Estimates for ideal, clean interfaces

{"formula": "I4/mmm In(001) on Pnma GeSe(100)", "xc": "estimated r2SCAN+rVV10", "remark": "this method failed a lab check: work of separation", "work of separation [J/m²]": 0.51}
{"formula": "NbPd₃ (112) [I4/mmm] on RhTe (101̄0) [P6₃/mmc]", "xc": "estimated r2SCAN+rVV10", "work of separation [J/m²]": 2.23}
{"formula": "Cd₂GeAs₄ (001) [Pnma] on CdP₂ (100) [Pna2₁]", "xc": "estimated r2SCAN+rVV10", "work of separation [J/m²]": 0.55}
{"formula": "R-3m CaGa2As2(10-14) on P-3m1 MgBr2(0001)", "xc": "estimated r2SCAN+rVV10", "work of separation [J/m²]": 0.23}
{"formula": "CaTiO₃ (001) [Pnma] on GaP (110) [F4̄3m]", "xc": "estimated r2SCAN+rVV10", "work of separation [J/m²]": 1.23}
{"formula": "InTe (100) [Fm3̄m] on YB₁₂ (110) [Fm3̄m]", "xc": "estimated r2SCAN+rVV10", "work of separation [J/m²]": 1.44}
{"formula": "P63mc CdBr2(0001) on P-3m1 MgAl2C2(0001)", "xc": "estimated r2SCAN+rVV10", "work of separation [J/m²]": 0.3}
{"formula": "Zr₅Te₄ (100) [I4/m] on TaNi₂ (110) [I4/mmm]", "xc": "estimated r2SCAN+rVV10", "work of separation [J/m²]": 1.55}
{"formula": "P63/mmc ZrNi3(10-10) on P-3m1 Ag2BaS2(10-11)", "xc": "estimated r2SCAN+rVV10", "remark": "this method failed a lab check: work of separation", "work of separation [J/m²]": 1.73}
{"formula": "W (110) [Im3̄m] on ZrGe (010) [Pnma]", "xc": "estimated r2SCAN+rVV10", "work of separation [J/m²]": 3.87}
{"formula": "TbHg (100) [Pm3̄m] on CaTiO₃ (010) [Pnma]", "xc": "estimated r2SCAN+rVV10", "remark": "this method failed a lab check: work of separation", "work of separation [J/m²]": 2.8}
{"formula": "HfSi₂ (010) [Cmcm] on NaBr (100) [Fm3̄m]", "xc": "estimated r2SCAN+rVV10", "remark": "this method failed a lab check: work of separation", "work of separation [J/m²]": 0.46}
{"formula": "Sr(001) on Ti-ended Ti5Si3(10−11) (Mn5Si3 structure)", "xc": "estimated r2SCAN+rVV10", "remark": "this method has passed no lab check, and failed one on pairs that react", "work of separation [J/m²]": 1.68}
{"formula": "Cr (110) bonded to YB₆ (111)", "xc": "estimated r2SCAN+rVV10", "remark": "this method has passed no lab check, and failed one on pairs that react", "work of separation [J/m²]": 3.44}
{"formula": "R-3 Ba2BiSbO6(01-12) on Pm-3m KMnF3(100)", "xc": "estimated r2SCAN+rVV10", "work of separation [J/m²]": 1.44}
{"formula": "TaSi₂ (101̄1) [P6₄22] on ThNi₂ (101̄1) [P6/mmm]", "xc": "estimated r2SCAN+rVV10", "work of separation [J/m²]": 3.45}